Learned estimates of DFT results for materials that may not exist (not simulated directly).

Q: What does ML-HSE06 give for the (010) surface of RaCl3 in Aea2 (from the bulk band edges)?
A: The E$_{vac}$ − E$_{VBM}$ is 7.79 eV.

Task: estimate the ML-r2SCAN result for the (110) surface of Pb2Mo4O9F2 in C2/m (from the bulk band edges).
Answer: E$_{vac}$ − E$_{VBM}$ 5.03 eV

Task: estimate the ML-HSE06 result for a SnWO$_{4}$(010) slab in P2/c, no. 13 (from the bulk band edges).
Answer: E$_{vac}$ − E$_{VBM}$ 5.83 eV

Task: estimate the ML-HSE06 result for a Ba$_{2}$Mg(AlO$_{3}$)$_{2}$(01-12) slab in R-3m, no. 166 (from the bulk band edges).
Answer: E$_{vac}$ − E$_{VBM}$ 4.78 eV